Estimates for ideal, clean interfaces

Formula & Theory & Remark & Result \\
\hline
Pbcn W2C(010) on I-42d CuGaSe2(101) & ML-r²SCAN+rVV10 & this method failed a lab check: work of separation & work of separation (WoS) 2.4 J/m^2 \\
ScRh$_{3}$(111) on an antimony(0001) substrate & ML-r²SCAN+rVV10 & - & work of separation (WoS) 2.2 J/m^2 \\
Co$_{2}$MnGe(100) on a Sr$_{2}$ZnN$_{2}$(001) substrate & ML-r²SCAN+rVV10 & this method failed a lab check: work of separation & work of separation (WoS) 2.4 J/m^2 \\
P6/mmm TiB2(10-11) on Pm-3m MgAu(111) & ML-r²SCAN+rVV10 & - & work of separation (WoS) 2.2 J/m^2 \\
Im-3m Na(100) on Fddd TiGe2(111) & ML-r²SCAN+rVV10 & - & work of separation (WoS) 1 J/m^2 \\
Pd$_{16}$S$_{7}$(110) on a gold(110) substrate & ML-r²SCAN+rVV10 & - & work of separation (WoS) 2.4 J/m^2 \\
NbIr(100) on an Y$_{5}$Si$_{3}$(10-10) substrate & ML-r²SCAN+rVV10 & - & work of separation (WoS) 4.4 J/m^2 \\
hafnium disilicide (010) on a Sr$_{3}$BiN(110) substrate & ML-r²SCAN+rVV10 & this method failed a lab check: work of separation & work of separation (WoS) 1.4 J/m^2 \\
titanium nitride (001) on a calcium oxide (110) substrate & ML-r²SCAN+rVV10 & this method failed a lab check: a work of adhesion's change between two substrates & interfacial cleavage energy 1.2 J/m^2 \\
nickel diantimonide (110) on a Zr$_{5}$Ge$_{3}$(10-10) substrate & ML-r²SCAN+rVV10 & - & work of separation (WoS) 3.1 J/m^2 \\
copper gallium diselenide (101) on a Na$_{3}$AgO$_{2}$(110) substrate & ML-r²SCAN+rVV10 & - & work of separation (WoS) 1.7 J/m^2 \\
I4/mcm Nb5Si3(101) on P-62m Pd2Ge(11-21) & ML-r²SCAN+rVV10 & - & work of separation (WoS) 3.6 J/m^2 \\
copper indium telluride (001) on a NbRuSb(100) substrate & ML-r²SCAN+rVV10 & - & work of separation (WoS) 1.8 J/m^2 \\
vanadium(110) on an yttrium disilicate (111) substrate & ML-r²SCAN+rVV10 & this method failed a lab check: a work of adhesion's change between two substrates & interfacial cleavage energy 1.8 J/m^2 \\
cubic cesium lead bromide (100) on a Ba$_{2}$ZnO$_{3}$(001) substrate & ML-r²SCAN+rVV10 & - & work of separation (WoS) 1.1 J/m^2 \\
pentatantalum trisilicide (211) on a bcc tungsten(110) substrate & ML-r²SCAN+rVV10 & - & work of separation (WoS) 5.1 J/m^2 \\